Learned estimates of DFT results for possibly hypothetical materials (not simulated directly)

ML-r2SCAN+rVV10 with HSE06 band edges gives the BeAl₂O₄(100)–Ag(001) interface a Schottky barrier to the conduction band of 5.27 eV.
ML-r2SCAN+rVV10 with HSE06 band edges predicts that Ti(0001) on ZrO2(001) (tetragonal zirconia structure) has a Schottky barrier to the conduction band of 0.93 eV.
ML-r2SCAN+rVV10 with HSE06 band edges gives TiN(001) on SrO-ended SrTiO3(001) (cubic perovskite structure) a Schottky barrier to the conduction band of 0.08 eV.
ML-r2SCAN+rVV10 with HSE06 band edges gives TiN(001) on Sb2O3(100) (valentinite structure) a Schottky barrier to the conduction band of 0.24 eV.
ML-r2SCAN+rVV10 with HSE06 band edges predicts that the CdF₂(111)–Y(0001) interface has a Schottky barrier to the conduction band of 0.11 eV.
ML-r2SCAN+rVV10 with HSE06 band edges predicts that the NaCl(001)–Cu₃Au(111) interface has a Schottky barrier to the conduction band of 3.18 eV.
ML-r2SCAN+rVV10 with HSE06 band edges gives the YAlO₃(001)–Re(0001) interface a Schottky barrier to the conduction band of 3.34 eV.
ML-r2SCAN+rVV10 with HSE06 band edges gives the NaCl(001)–Au(001) interface a Schottky barrier to the conduction band of 3.48 eV.